tetragonal GePd2Ag [P4/mmm] | ML-r²SCAN | elastic stiffness constant C44 39.9 GPa